InPd$_4$Sc$_3$ (I4/mmm, tetragonal) | ML-r²SCAN | CIE L* 67.5
Pt$_9$Ta$_2$Ge (P4/mmm, tetragonal) | ML-r²SCAN | CIE L* 79.7
Ga$_8$Rh$_3$Ho$_3$ (Immm, orthorhombic) | ML-r²SCAN | CIE L* 77.2
Zr2ZnB6 (P6/mmm) | ML-r²SCAN | CIE L* 74.5